Estimated by a model fitted to DFT

compound & functional & remark & interface separation energy [J m⁻²] \\
\hline
film of body-centered cubic Mo(110) on loellingite FeAs$_{2}$(001) & ML-estimated r2SCAN+rVV10 & this method failed a lab check: work of separation & 3.74 \\
F-43m ScAuSn(110) on P4/nmm LiOH(001) & ML-estimated r2SCAN+rVV10 & - & 0.66 \\
film of FeB-type ZrGe(001) on body-centered cubic Li(110) & ML-estimated r2SCAN+rVV10 & - & 1.6 \\
film of hexagonal PbI$_{2}$(0001) on rhombohedral AgInO$_{2}$(01-12) & ML-estimated r2SCAN+rVV10 & - & 0.33 \\
film of body-centered cubic Ta(110) on tetragonal InGaSb$_{2}$(001) [zincblende (100)] & ML-estimated r2SCAN+rVV10 & this method failed a lab check: work of separation & 2.57 \\
film of orthorhombic NiSi(001) on rhombohedral RbErO$_{2}$(10-14) & ML-estimated r2SCAN+rVV10 & this method failed a lab check: work of separation & 1.43 \\
film of hcp Er(0001) on cubic HoTl(100) & ML-estimated r2SCAN+rVV10 & - & 2.64 \\
film of cubic BaF$_{2}$(110) on cubic LaAlO$_{3}$(110) & ML-estimated r2SCAN+rVV10 & - & 0.88 \\